Estimates from a network trained on simulations for known or invented materials (not first-principles results)

Calculations on N on Mo's site in Ca5Mo2N6 (C2/m) (in the growth that favours it most) with ML-r²SCAN with HSE06 band edges (remark: further charges may be stable) yield a midgap formation energy of 4.27 eV.
Calculations on an O(i) center in K8Fe3As3Br2O15 (P-1) (at the chemical potential limit most favorable to the defect) with ML-r²SCAN with HSE06 band edges (remark: further charges may be stable) yield a midgap formation energy of 1.79 eV.
With an ML model of the study of a defect (r²SCAN, against HSE06's band edges), we obtain for a Ga(Si) center in elemental silicon (Si) (Fd-3m) (remark: further charges may be stable) a mid-gap defect formation energy in the most favourable chemical-potential limit of 0.55 eV.
Calculations on a V(S) center in Mg2Be3SeS4 (I-4m2) (at the chemical potential limit most favorable to the defect) with ML-r²SCAN+rVV10 with HSE06 band edges (remark: further charges may be stable) yield a midgap formation energy of 1.86 eV.
Calculations on an O(Te) center in ordered Hg0.25Cd0.75Te (P-43m) (at the chemical potential limit most favorable to the defect) with ML-r²SCAN+rVV10 with HSE06 band edges (remark: further charges may be stable) yield a midgap formation energy of 1.48 eV.
Calculations on a K(Pb) center in Zn2PbO4 (I-42d) with an ML model of the study of a defect (r²SCAN, against HSE06's band edges, with one trapped carrier's self-interaction removed) (remark: further charges may be stable) yield a mid-gap defect formation energy in the most favourable chemical-potential limit of 4.64 eV.
Calculations on N on Te's site in TeSO4 (Cc) with an ML model of the study of a defect (r²SCAN, against HSE06's band edges, with one trapped carrier's self-interaction removed) (remark: further charges may be stable) yield a mid-gap defect formation energy in the most favourable chemical-potential limit of 3.08 eV.
Calculations on an Y(i) center in ordered Ge0.125Si0.875O2 (P3_121) with an ML model of the study of a defect (r²SCAN, against HSE06's band edges) (remark: further charges may be stable) yield a mid-gap defect formation energy in the most favourable chemical-potential limit of 3.93 eV.
With an ML model of the study of a defect (r²SCAN, against HSE06's band edges), we obtain for Hg on Ge's site in TiHg2GeAs2P2 (P2221) (remark: further charges may be stable) a mid-gap defect formation energy in the most favourable chemical-potential limit of 1.12 eV.
With an ML model of the study of a defect (r²SCAN+rVV10, against HSE06's band edges), we obtain for a W(Nb) center in NbSe2Cl2 (P-1) (remark: further charges may be stable) a mid-gap defect formation energy in the most favourable chemical-potential limit of 1.08 eV.
With an ML model of the study of a defect (r²SCAN+rVV10, against HSE06's band edges, with one trapped carrier's self-interaction removed), we obtain for a Cu(Hg) center in MgHg2S3 (Imm2) (remark: further charges may be stable) a mid-gap defect formation energy in the most favourable chemical-potential limit of 0.47 eV.
With ML-r²SCAN with HSE06 band edges, we obtain for O vacancy in Al6Ru2Cl8O7 (P21/c) (in the growth that favours it most) (remark: further charges may be stable) a midgap formation energy of 2.86 eV.